# Estimates from a network trained on simulations

Ca2SiO(SO3)2ClF [No. 2] by ML-r2SCAN -> predicted band-gap deformation potential dE_g/d ln V -1.27 eV
Cu2MgGeSe3O [No. 8] by ML-r2SCAN -> predicted band-gap deformation potential dE_g/d ln V -3.82 eV
Ca3Ge2Se7 [No. 6] by ML-r2SCAN+rVV10 -> predicted band-gap deformation potential dE_g/d ln V 0.47 eV
BiZrO4 [No. 14] by ML-r2SCAN+U -> predicted band-gap deformation potential dE_g/d ln V -0.84 eV